A fitted model's guesses.

When the interface between Sb(0001) and Li3PO4(110) is calculated with ML-r2SCAN+rVV10 (remark: this method failed a lab check), the reversible work per unit area to separate the interface into two free surfaces is 0.21 J m⁻².

We ran ML-r2SCAN+rVV10 on the interface between Rh(001) and PbF2(110) (remark: this method failed a lab check) and found that its reversible work per unit area to separate the interface into two free surfaces is 0.88 J m⁻².

We ran ML-r2SCAN+rVV10 on the interface between Al3Sc(111) and Ti-terminated PbTiO3(100) (remark: this method failed a lab check) and found that its reversible work per unit area to separate the interface into two free surfaces is 1.48 J m⁻².

When the interface between Au(001) and SrO(110) is calculated with ML-r2SCAN+rVV10 (remark: this method failed a lab check), the reversible work per unit area to separate the interface into two free surfaces is 1.29 J m⁻².

We ran ML-r2SCAN+rVV10 on the interface between AgMg(110) and LaInO3(100) (remark: this method failed a lab check) and found that its reversible work per unit area to separate the interface into two free surfaces is 1.63 J m⁻².

When Cr(110) on BaSO4(100) (baryte structure) is calculated with ML-r2SCAN+rVV10 (remark: this method failed a lab check), the reversible work per unit area to separate the interface into two free surfaces is 0.79 J m⁻².

We ran ML-r2SCAN+rVV10 on the interface between Cd(0001) and IrO2(110) (remark: this method failed a lab check) and found that its reversible work per unit area to separate the interface into two free surfaces is 1.95 J m⁻².

We ran ML-r2SCAN+rVV10 on the interface between Tl(0001) and BaO-terminated BaSnO3(001) (remark: this method failed a lab check) and found that its reversible work per unit area to separate the interface into two free surfaces is 0.52 J m⁻².

When the interface between Cu(111) and WSi-terminated W5Si3(110) is calculated with ML-r2SCAN+rVV10 (remark: this method failed a lab check), the reversible work per unit area to separate the interface into two free surfaces is 3.82 J m⁻².

When Fe(110) on YAlO3(100) (orthorhombic perovskite structure) is calculated with ML-r2SCAN+rVV10 (remark: this method failed a lab check), the reversible work per unit area to separate the interface into two free surfaces is 1.74 J m⁻².

We ran ML-r2SCAN+rVV10 on Pt(001) on Mo2B(101) (CuAl2 structure) (remark: this method failed a lab check) and found that its reversible work per unit area to separate the interface into two free surfaces is 5.25 J m⁻².

We ran ML-r2SCAN+rVV10 on the interface between Ni(111) and NbSi2(0001) (remark: this method failed a lab check) and found that its reversible work per unit area to separate the interface into two free surfaces is 4.77 J m⁻².

When the interface between Co(0001) and Hf-terminated SrHfO3(101) is calculated with ML-r2SCAN+rVV10 (remark: this method failed a lab check), the reversible work per unit area to separate the interface into two free surfaces is 1.55 J m⁻².

We ran ML-r2SCAN+rVV10 on the interface between TiN(001) and TiB(210) (remark: this method failed a lab check) and found that its reversible work per unit area to separate the interface into two free surfaces is 2.33 J m⁻².

When the interface between Ti(0001) and B-terminated Mo2B(001) is calculated with ML-r2SCAN+rVV10 (remark: this method failed a lab check), the reversible work per unit area to separate the interface into two free surfaces is 5.51 J m⁻².

We ran ML-r2SCAN+rVV10 on the interface between TiN(001) and PtCoO2(01−12) (remark: this method failed a lab check) and found that its reversible work per unit area to separate the interface into two free surfaces is 2.16 J m⁻².

We ran ML-r2SCAN+rVV10 on the interface between Al(001) and WC-terminated W2C(110) (remark: this method failed a lab check) and found that its reversible work per unit area to separate the interface into two free surfaces is 3.62 J m⁻².

When the interface between Rh(001) and W2B(101) is calculated with ML-r2SCAN+rVV10 (remark: this method failed a lab check), the reversible work per unit area to separate the interface into two free surfaces is 5.77 J m⁻².

When the interface between Mg(0001) and ZrSiO4(100) is calculated with ML-r2SCAN+rVV10 (remark: this method failed a lab check), the reversible work per unit area to separate the interface into two free surfaces is 0.79 J m⁻².

When the interface between CuZn(110) and MoO2(010) is calculated with ML-r2SCAN+rVV10 (remark: this method failed a lab check), the reversible work per unit area to separate the interface into two free surfaces is 0.94 J m⁻².

We ran ML-r2SCAN+rVV10 on the interface between Cr(110) and Si-terminated RuSi(111) (remark: this method failed a lab check) and found that its reversible work per unit area to separate the interface into two free surfaces is 3.82 J m⁻².

When Bi(0001) on NbSi2(11−21) (C40 structure) is calculated with ML-r2SCAN+rVV10 (remark: this method failed a lab check), the reversible work per unit area to separate the interface into two free surfaces is 1.00 J m⁻².

We ran ML-r2SCAN+rVV10 on Ga(010) on NiSi2(111) (fluorite structure) (remark: this method failed a lab check) and found that its reversible work per unit area to separate the interface into two free surfaces is 1.94 J m⁻².

When the interface between Y(0001) and TiO2-terminated BaTiO3(001) is calculated with ML-r2SCAN+rVV10 (remark: this method failed a lab check), the reversible work per unit area to separate the interface into two free surfaces is 3.25 J m⁻².